Task: estimate the ML-r2SCAN result for Li5Sn2 (R-3m).
Answer: plasma energy 4.26 eV

Task: estimate the ML-r²SCAN+rVV10 result for Ac4La3GeTe9S4 (P6_3/mmc).
Answer: plasma energy 1.80 eV

Q: What does ML-r2SCAN give for Pt8PTe7 (R3m)?
A: The plasma energy is 3.45 eV.

Task: estimate the ML-r2SCAN result for Ba3Sr6Al2In4Ag9 (P2/m).
Answer: plasma energy 2.46 eV

Q: What does ML-r2SCAN give for Y2AlIn3Cu10 (P-43n)?
A: The plasma energy is 3.45 eV.

Task: estimate the ML-r2SCAN result for Hf6Sn2As (P-62m).
Answer: plasma energy 2.50 eV

Task: estimate the ML-r2SCAN result for ZrOsAs (P-62m).
Answer: plasma energy 2.99 eV

Task: estimate the ML-r2SCAN result for Co4Ni8AgSb3Pd4 (Imm2).
Answer: plasma energy 3.84 eV